Estimated by a model fitted to DFT

- P63/mmc Hf(10-11) on P63/mmc Tb(0001): ML-predicted r2SCAN+rVV10 work of separation 2.87 J/m^2
- Si2N2O (110)/Cu3VS4 (110) interface: ML-predicted r2SCAN+rVV10 work of separation 1.09 J/m^2
- YB4 (001)/Fe (110) interface: ML-predicted r2SCAN+rVV10 work of separation 3.5 J/m^2
- TlInS2 (0001)/SiO2 (100) [P4_12_12] interface: ML-predicted r2SCAN+rVV10 work of separation 1.01 J/m^2
- Na (110)–MoSi-terminated Mo3Si (001) (A15 structure) interface: ML-predicted r2SCAN+rVV10 (remark: this method has passed no lab check, and failed one on pairs that react) work of separation 1.52 J/m^2
- Ti2GaN (10-10)/InAs (110) interface: ML-predicted r2SCAN+rVV10 (remark: this method failed a lab check: work of separation) work of separation 1.02 J/m^2
- YB6 (110)/AgAlO2 (10-10) interface: ML-predicted r2SCAN+rVV10 (remark: this method failed a lab check: work of separation) work of separation 2.14 J/m^2
- LaRh (111)/RbAu (110) interface: ML-predicted r2SCAN+rVV10 (remark: this method failed a lab check: work of separation) work of separation 1.01 J/m^2